crystal & space group & system & theory & energy cost of swapping two nearby atoms [eV] \\
\hline
tetragonal Ac$_{2}$ScMgO & P4/mmm & one magnesium and one scandium atom with their lattice sites swapped, charge: 0 & ML-r2SCAN meta-GGA & 0.8 \\
hexagonal Pt$_{2}$InAs & P$\bar{6}$m2 & one arsenic and one platinum atom with their lattice sites swapped, charge: 0 & ML-r2SCAN meta-GGA & 2.0 \\
LuFe6Ge6 & P6/mmm & Lu and Ge on each other's sites, charge: 0 & ML-r2SCAN meta-GGA & 2.6 \\
orthorhombic FeW & Amm2 & one iron and one tungsten atom with their lattice sites swapped, charge: 0 & ML-r2SCAN meta-GGA & 0.3 \\
tetragonal AgMg$_{2}$LuTe$_{4}$ & I$\bar{4}$2m & one lutetium and one magnesium atom with their lattice sites swapped, charge: 0 & ML-r2SCAN+rVV10 & 0.9 \\
monoclinic La$_{2}$Mo$_{4}$O$_{15}$ & P2$_{1}$/c & one molybdenum and one lanthanum atom with their lattice sites swapped, charge: 0 & ML-r2SCAN meta-GGA & 5.3 \\
cubic K$_{6}$Zn$_{23}$P & Fm$\bar{3}$m & one potassium and one zinc atom with their lattice sites swapped, charge: 0 & ML-r2SCAN meta-GGA & 2.0 \\
La2AgAl7 & P-4m2 & La and Ag on each other's sites, charge: 0 & ML-r2SCAN meta-GGA & 2.7 \\